These calculated values have been blurred a little, so none is exact

Task: estimate the approximate HSE06 result for a missing tungsten atom next to a hydrogen atom at an interstitial site in 2H-WSe2.
Answer: binding energy with pair and constituents neutral 1.75 eV

Q: What does approximate HSE06 give for the first-neighbour pair formed by a single In atom replacing Cd and Ga on the Cd sublattice in zinc-blende CdTe?
A: The binding energy (positive if they attract) (Fermi level at mid-gap) is -0.11 eV.

Task: estimate the approximate HSE06 result for C replacing an O atom paired with Ca at a Hf site in monoclinic HfO2.
Answer: equilibrium binding energy at the conduction band's bottom -1.59 eV

Task: estimate the approximate HSE06 result for Si on In's site next to Si on In's site in cubic InP (space group F-43m).
Answer: neutral complex dissociation energy -0.35 eV

Q: What does approximate HSE06 give for the Hf-on-Si substitution and the Al-on-Si substitution on neighbouring sites in β-Si3N4 (remark: some electrons of Al_Si–Hf_Si(-3) may be the host's own; some electrons of Hf_Si(-2) may be the host's own)?
A: The binding energy (positive if they attract) (Al_Si(-1) + Hf_Si(-2) → Al_Si–Hf_Si(-3)) is -0.99 eV.

Task: estimate the approximate HSE06 result for Al at a site normally held by In in the first coordination shell of Mg at a site normally held by In in bixbyite In2O3.
Answer: binding energy in the neutral charge state 0.44 eV

Q: What does approximate HSE06 give for an As_Si substitution paired with S at an O site in α-quartz SiO2?
A: The binding energy (positive if they attract) (Fermi level at the conduction band's bottom) is 0.82 eV.

Q: What does approximate HSE06 give for Be in place of one Ga atom next to P replacing a N atom in wurtzite GaN (remark: Be_Ga–P_N can rearrange into a lower defect)?
A: The energy released by the reaction Be_Ga(0) + P_N(+1) → Be_Ga–P_N(+1) is 1.5 eV.

Q: What does approximate HSE06 give for a Li atom occupying a Ga site paired with S at an O site in β-Ga2O3?
A: The E_B (neutral) is 2.73 eV.

Task: estimate the approximate HSE06 result for the O monovacancy as a nearest neighbour of the O vacancy in HfSiO4 (space group I41/amd).
Answer: neutral binding energy -0.23 eV

Task: estimate the approximate HSE06 result for La on Hf's site next to Ti on Hf's site in HfZrO4 (space group Pc) (an ordered alloy).
Answer: reaction energy gain for La_Hf(-1) + Ti_Hf(-1) → La_Hf–Ti_Hf(-2) -0.22 eV

Q: What does approximate HSE06 give for a Ga_Zr substitution next to nitrogen on the oxygen site in monoclinic ZrO2?
A: The association energy for Ga_Zr(-1) + N_O(-1) → Ga_Zr–N_O(-2) is -0.22 eV.